ML estimates for real and hypothetical materials (not simulated directly):

ML-r²SCAN run on Ca64Ti21Cu15 metallic glass (remark: a learned potential made the glass) finished: energy of formation ΔE_f = 0.15 eV per atom
ML-r2SCAN+rVV10 run on amorphous As38Ga6Te56 (remark: a learned potential made the glass) finished: energy of formation ΔE_f = 0.06 eV per atom
ML-r2SCAN+rVV10 run on amorphous Ge60Sn26In14 oxide (remark: a learned potential made the glass) finished: energy of formation ΔE_f = -1.70 eV per atom
ML-r2SCAN+rVV10 run on a-B2O3-Bi2O3-TiO2 (molar ratio 42:36.6:21.4) (remark: a learned potential made the glass) finished: energy of formation ΔE_f = -2.13 eV per atom
ML-r2SCAN+rVV10 run on a-SnO2-ZnO-WO3 (molar ratio 63:26:11) (remark: a learned potential made the glass) finished: energy of formation ΔE_f = -1.78 eV per atom
ML-r2SCAN+rVV10 run on a-Ga2O3-SnO2-ZnO-In2O3 (molar ratio 41.6:39.4:14.6:4.4) (remark: a learned potential made the glass) finished: energy of formation ΔE_f = -1.88 eV per atom
ML-r2SCAN+rVV10 run on a-ZnO-Ga2O3 (molar ratio 90.1:9.9) (remark: a learned potential made the glass) finished: energy of formation ΔE_f = -1.63 eV per atom
ML-r2SCAN+rVV10 run on amorphous La79Cu21 oxide (remark: a learned potential made the glass) finished: energy of formation ΔE_f = -3.28 eV per atom
ML-r2SCAN+rVV10 run on a-B2O3-WO3-SiO2-Al2O3 (molar ratio 23.2:37.1:30.5:9.3) (remark: a learned potential made the glass) finished: energy of formation ΔE_f = -2.54 eV per atom
ML-r2SCAN+rVV10 run on a-Ge49Te42Sb6Se3 (remark: a learned potential made the glass) finished: energy of formation ΔE_f = 0.07 eV per atom
ML-r2SCAN+rVV10 run on a-Ni71H29 (density 2.218 g/cm³) (remark: a learned potential made the glass) finished: energy of formation ΔE_f = 0.19 eV per atom
ML-r2SCAN+rVV10 run on a-Se78As11S11 (remark: a learned potential made the glass) finished: energy of formation ΔE_f = 0.07 eV per atom